TiNi₁₂ (No. 139) by ML-r2SCAN meta-GGA => Poisson coefficient 0.306
CaMg2BeSiSnO8 (P63) by ML-r2SCAN meta-GGA => Poisson coefficient 0.273
Mg₄Cd₃Cu₈S₁₅ (No. 156) by ML-r2SCAN+rVV10 => Poisson coefficient 0.377
BaAgTmSe₂S (No. 63) by ML-r2SCAN meta-GGA => Poisson coefficient 0.255
molybdomenite (lead(II) selenite) by ML-r2SCAN meta-GGA => Poisson coefficient 0.319
Ba₂Ge₃SnGa₅ (No. 187) by ML-r2SCAN meta-GGA => Poisson coefficient 0.324
La₂In₄Ga₂RuPt₂ (No. 123) by ML-r2SCAN meta-GGA => Poisson coefficient 0.342
Hf6TiSb2 (P-62m) by ML-r2SCAN meta-GGA => Poisson coefficient 0.300